## amorphous Se$_{0.5}$Ge$_{0.24}$Si$_{0.19}$Ti$_{0.07}$
ML-r²SCAN+rVV10 results
remark: a learned potential made the glass
mass per unit volume: 4.02 g/cm3

## amorphous zirconium yttrium oxynitride (Zr$_{0.66}$Y$_{0.34}$O$_{1.156}$N$_{0.449}$)
ML-r²SCAN+rVV10 results
remark: a learned potential made the glass
mass per unit volume: 5.38 g/cm3

## amorphous Ba$_{0.72}$Si$_{0.28}$O$_{x}$
ML-r²SCAN+rVV10 results
remark: a learned potential made the glass
mass per unit volume: 5.00 g/cm3

## amorphous Zn$_{0.67}$W$_{0.23}$Hf$_{0.1}$O$_{x}$
ML-r²SCAN+rVV10 results
remark: a learned potential made the glass
mass per unit volume: 6.44 g/cm3

## amorphous Se$_{0.56}$Te$_{0.44}$
ML-r²SCAN+rVV10 results
remark: a learned potential made the glass
mass per unit volume: 5.05 g/cm3

## amorphous Ge$_{0.56}$Te$_{0.27}$As$_{0.12}$S$_{0.05}$
ML-r²SCAN+rVV10 results
remark: a learned potential made the glass
mass per unit volume: 5.24 g/cm3

## amorphous Te$_{0.33}$Sb$_{0.29}$Se$_{0.28}$Si$_{0.1}$
ML-r²SCAN+rVV10 results
remark: a learned potential made the glass
mass per unit volume: 5.05 g/cm3

## Fe$_{0.68}$B$_{0.17}$Zr$_{0.15}$ glass
ML-DFT-r2SCAN results
remark: a learned potential made the glass
mass per unit volume: 7.21 g/cm3

## amorphous In40Sn22Hf21Zn17 oxide
ML-r²SCAN+rVV10 results
remark: a learned potential made the glass
mass per unit volume: 7.25 g/cm3

## amorphous As$_{0.41}$Ge$_{0.35}$Te$_{0.24}$
ML-r²SCAN+rVV10 results
remark: a learned potential made the glass
mass per unit volume: 5.21 g/cm3

## amorphous Y91Bi9 oxynitride with 50% N
ML-r²SCAN+rVV10 results
remark: a learned potential made the glass
mass per unit volume: 5.34 g/cm3

## amorphous Mg$_{0.58}$Sn$_{0.42}$O$_{x}$
ML-r²SCAN+rVV10 results
remark: a learned potential made the glass
mass per unit volume: 4.99 g/cm3

## amorphous Te$_{0.83}$In$_{0.11}$Sb$_{0.06}$
ML-r²SCAN+rVV10 results
remark: a learned potential made the glass
mass per unit volume: 5.82 g/cm3

## Co$_{0.6}$B$_{0.27}$Nb$_{0.13}$ glass
ML-DFT-r2SCAN results
remark: a learned potential made the glass
mass per unit volume: 8.24 g/cm3

## amorphous scandium hafnium oxynitride (Sc$_{0.54}$Hf$_{0.46}$O$_{0.794}$N$_{0.624}$)
ML-r²SCAN+rVV10 results
remark: a learned potential made the glass
mass per unit volume: 6.90 g/cm3

## amorphous silicon yttrium aluminum oxynitride (Si$_{0.68}$Y$_{0.26}$Al$_{0.06}$O$_{0.736}$N$_{0.736}$)
ML-r²SCAN+rVV10 results
remark: a learned potential made the glass
mass per unit volume: 3.56 g/cm3

## amorphous Y$_{0.59}$Al$_{0.27}$Si$_{0.14}$O$_{x}$
ML-r²SCAN+rVV10 results
remark: a learned potential made the glass
mass per unit volume: 4.37 g/cm3

## amorphous Hf51Ca49 oxide
ML-r²SCAN+rVV10 results
remark: a learned potential made the glass
mass per unit volume: 6.40 g/cm3

## amorphous hafnium lanthanum oxynitride (Hf$_{0.7}$La$_{0.3}$O$_{1.511}$N$_{0.226}$)
ML-r²SCAN+rVV10 results
remark: a learned potential made the glass
mass per unit volume: 8.47 g/cm3

## amorphous Se$_{0.64}$Sb$_{0.34}$In$_{0.02}$
ML-r²SCAN+rVV10 results
remark: a learned potential made the glass
mass per unit volume: 5.19 g/cm3

## amorphous Ni88La12 oxide
ML-r²SCAN+rVV10 results
remark: a learned potential made the glass
mass per unit volume: 5.98 g/cm3

## amorphous Ga27Te15Al5Se53
ML-r²SCAN+rVV10 results
remark: a learned potential made the glass
mass per unit volume: 4.74 g/cm3

## amorphous Zr55Co38Al7 oxynitride with 23% N
ML-r²SCAN+rVV10 results
remark: a learned potential made the glass
mass per unit volume: 5.48 g/cm3

## amorphous boron silicon oxynitride (B$_{0.52}$Si$_{0.48}$O$_{1.223}$N$_{0.345}$)
ML-r²SCAN+rVV10 results
remark: a learned potential made the glass
mass per unit volume: 2.12 g/cm3

## amorphous Zn$_{0.44}$Ga$_{0.3}$Sn$_{0.14}$Y$_{0.12}$O$_{x}$
ML-r²SCAN+rVV10 results
remark: a learned potential made the glass
mass per unit volume: 5.64 g/cm3

## amorphous Se$_{0.44}$Sb$_{0.31}$In$_{0.25}$
ML-r²SCAN+rVV10 results
remark: a learned potential made the glass
mass per unit volume: 5.72 g/cm3

## amorphous aluminum boron oxynitride (Al$_{0.8}$B$_{0.2}$O$_{0.409}$N$_{0.727}$)
ML-r²SCAN+rVV10 results
remark: a learned potential made the glass
mass per unit volume: 2.95 g/cm3

## amorphous SnTiO$_{x}$ (Sn:Ti = 57:43)
ML-r²SCAN+rVV10 results
remark: a learned potential made the glass
mass per unit volume: 5.53 g/cm3

## amorphous LaAlO$_{x}$ (La:Al = 85:15)
ML-r²SCAN+rVV10 results
remark: a learned potential made the glass
mass per unit volume: 5.91 g/cm3

## amorphous silicon lanthanum aluminum oxynitride (Si$_{0.49}$La$_{0.3}$Al$_{0.21}$O$_{1.568}$N$_{0.118}$)
ML-r²SCAN+rVV10 results
remark: a learned potential made the glass
mass per unit volume: 3.96 g/cm3

## amorphous Se$_{0.63}$S$_{0.19}$Zn$_{0.18}$
ML-r²SCAN+rVV10 results
remark: a learned potential made the glass
mass per unit volume: 4.02 g/cm3

## amorphous Si$_{0.91}$K$_{0.09}$O$_{x}$
ML-r²SCAN+rVV10 results
remark: a learned potential made the glass
mass per unit volume: 2.23 g/cm3